Rough figures, taken from calculations and perturbed at random.

Question: For tetragonal zirconia-structured HfO2(001) with an Al(111) overlayer (remark: this method failed its lab check), what is the ideal work of separation in approximate r²SCAN+rVV10? Answer: 1.5 J m-2.
The approximate r²SCAN+rVV10 number for the ideal work of separation of rhombohedral Ga2O3(01-12) with a ZrRu(100) overlayer (remark: this method failed a lab check: work of separation) is about 3.35 J m-2.
With approximate r²SCAN+rVV10, the ideal work of separation for Cmcm Nb2B3(010) on Cmce KO(010) (remark: this method failed a lab check: work of separation) is 2.86 J m-2.
Question: For P4/mmm BaNb7O9(001) on Fm-3m VN(100), what is the ideal work of separation in approximate r²SCAN+rVV10? Answer: 2.12 J m-2.
The table lists the approximate r²SCAN+rVV10 ideal work of separation for P-3m1 Ta2C(10-10) on P63mc AlN(10-10) (remark: this method failed a lab check: work of separation) as about 4.43 J m-2.
Approximate r²SCAN+rVV10 predicts the ideal work of separation for BeSe(100) with a Cu3TaSe4(100) overlayer to be about 1.05 J m-2.
